# Machine-learning estimates for known or invented materials

## ZnSe/GaAs0.8125Sb0.1875, strained to GaP (001)
ML-HSE06 with spin–orbit coupling results
remark: this method failed a lab check
valence band offset Ev(ZnSe) − Ev(GaAs0.8125Sb0.1875): -1.28 eV

## In0.3125Ga0.6875As/In0.5Al0.25Ga0.25P on InP(001)
ML-HSE06 with spin–orbit coupling results
remark: this method failed a lab check
valence band offset Ev(In0.3125Ga0.6875As) − Ev(In0.5Al0.25Ga0.25P): 0.46 eV

## Si0.25Ge0.75/Si0.09375Ge0.90625, strained to GaAs (001)
ML-HSE06 with spin–orbit coupling results
remark: this method failed a lab check
valence band offset Ev(Si0.25Ge0.75) − Ev(Si0.09375Ge0.90625): -0.12 eV

## AlAs0.875P0.125/In0.25Ga0.75As on GaP(001)
ML-HSE06 with spin–orbit coupling results
remark: this method failed a lab check
valence band offset Ev(AlAs0.875P0.125) − Ev(In0.25Ga0.75As): -0.78 eV

## InP0.875Sb0.125/In0.5Al0.5As0.4375Sb0.5625 on In0.25Al0.75Sb(001)
ML-HSE06 with spin–orbit coupling results
remark: this method failed a lab check
valence band offset Ev(InP0.875Sb0.125) − Ev(In0.5Al0.5As0.4375Sb0.5625): -0.12 eV

## Al0.125Ga0.875As/In0.25Al0.75As0.75P0.25, strained to AlP0.75Sb0.25 (001)
ML-HSE06 with spin–orbit coupling results
remark: this method failed a lab check
valence band offset Ev(Al0.125Ga0.875As) − Ev(In0.25Al0.75As0.75P0.25): 0.38 eV

## InAs0.5P0.5/In0.25Ga0.75As0.3125P0.6875 on GaAs(110)
ML-HSE06 with spin–orbit coupling results
remark: this method failed a lab check
valence band offset Ev(InAs0.5P0.5) − Ev(In0.25Ga0.75As0.3125P0.6875): 0.41 eV

## In0.625Al0.375As0.75P0.25/In0.0625Al0.625Ga0.3125As0.4375Sb0.5625, strained to InP (001)
ML-HSE06 with spin–orbit coupling results
remark: this method failed a lab check
valence band offset Ev(In0.625Al0.375As0.75P0.25) − Ev(In0.0625Al0.625Ga0.3125As0.4375Sb0.5625): -0.51 eV

## Al0.75Ga0.25As0.25Sb0.75/AlP, strained to In0.5Al0.5As0.25Sb0.75 (001)
ML-HSE06 with spin–orbit coupling results
remark: this method failed a lab check
valence band offset Ev(Al0.75Ga0.25As0.25Sb0.75) − Ev(AlP): 0.51 eV

## In0.875Ga0.125P/In0.6875Al0.3125P, strained to In0.125Ga0.875As (001)
ML-HSE06 with spin–orbit coupling results
remark: this method failed a lab check
valence band offset Ev(In0.875Ga0.125P) − Ev(In0.6875Al0.3125P): 0.22 eV

## GaAs/Hg0.0625Cd0.8125Mg0.125S0.8125Se0.1875 on InP(001)
ML-HSE06 with spin–orbit coupling results
remark: this method failed a lab check
valence band offset Ev(GaAs) − Ev(Hg0.0625Cd0.8125Mg0.125S0.8125Se0.1875): 1.39 eV

## Si0.03125Ge0.96875/Si0.875Sn0.125, strained to GaAs (001)
ML-HSE06 with spin–orbit coupling results
remark: this method failed a lab check
valence band offset Ev(Si0.03125Ge0.96875) − Ev(Si0.875Sn0.125): 0.42 eV

## In0.1875Ga0.8125As/AlAs0.5Sb0.5, strained to GaAs (001)
ML-HSE06 with spin–orbit coupling results
remark: this method failed a lab check
valence band offset Ev(In0.1875Ga0.8125As) − Ev(AlAs0.5Sb0.5): -0.14 eV

## Al0.6875Ga0.3125As0.25Sb0.75/GaAs, strained to Al0.5Ga0.5As0.25Sb0.75 (001)
ML-HSE06 with spin–orbit coupling results
remark: this method failed a lab check
valence band offset Ev(Al0.6875Ga0.3125As0.25Sb0.75) − Ev(GaAs): -0.07 eV

## In0.0625Al0.9375N/Al0.4375Ga0.5625N on GaN(0001)
ML-HSE06 with spin–orbit coupling results
remark: this method failed a lab check
valence band offset Ev(In0.0625Al0.9375N) − Ev(Al0.4375Ga0.5625N): -0.25 eV

## In0.5Ga0.5As/In0.75Al0.25As, strained to InP (001)
ML-HSE06 with spin–orbit coupling results
remark: this method failed a lab check
valence band offset Ev(In0.5Ga0.5As) − Ev(In0.75Al0.25As): 0.07 eV

## In0.3125Ga0.6875As/In0.125Al0.875As0.9375P0.0625, strained to GaP (001)
ML-HSE06 with spin–orbit coupling results
remark: this method failed a lab check
valence band offset Ev(In0.3125Ga0.6875As) − Ev(In0.125Al0.875As0.9375P0.0625): 0.63 eV

## In0.1875Ga0.8125As/InAs0.5P0.5, strained to GaAs (001)
ML-HSE06 with spin–orbit coupling results
remark: this method failed a lab check
valence band offset Ev(In0.1875Ga0.8125As) − Ev(InAs0.5P0.5): 0.02 eV

## Si0.375Ge0.59375Sn0.03125/Si0.6875Ge0.1875Sn0.125, strained to Si0.93Ge0.07 (110)
ML-HSE06 with spin–orbit coupling results
remark: this method failed a lab check
valence band offset Ev(Si0.375Ge0.59375Sn0.03125) − Ev(Si0.6875Ge0.1875Sn0.125): 0.09 eV

## ZnSe0.9375Te0.0625/Si0.59375Ge0.40625, strained to Ge (001)
ML-HSE06 with spin–orbit coupling results
remark: this method failed a lab check
valence band offset Ev(ZnSe0.9375Te0.0625) − Ev(Si0.59375Ge0.40625): -0.93 eV

## In0.4375Al0.5625As/In0.6875Ga0.3125As0.375P0.625, strained to Zn0.03Cd0.97S (001)
ML-HSE06 with spin–orbit coupling results
remark: this method failed a lab check
valence band offset Ev(In0.4375Al0.5625As) − Ev(In0.6875Ga0.3125As0.375P0.625): -0.06 eV

## In0.25Ga0.75As/In0.125Al0.3125Ga0.5625As on Ge(110)
ML-HSE06 with spin–orbit coupling results
remark: this method failed a lab check
valence band offset Ev(In0.25Ga0.75As) − Ev(In0.125Al0.3125Ga0.5625As): 0.24 eV

## GaAs0.1875Sb0.8125/Zn0.0625Mg0.9375S, strained to Hg0.3125Mg0.6875S (001)
ML-HSE06 with spin–orbit coupling results
remark: this method failed a lab check
valence band offset Ev(GaAs0.1875Sb0.8125) − Ev(Zn0.0625Mg0.9375S): 2.54 eV

## GaSb/In0.8125Ga0.1875P0.6875Sb0.3125, strained to InAs (001)
ML-HSE06 with spin–orbit coupling results
remark: this method failed a lab check
valence band offset Ev(GaSb) − Ev(In0.8125Ga0.1875P0.6875Sb0.3125): 0.43 eV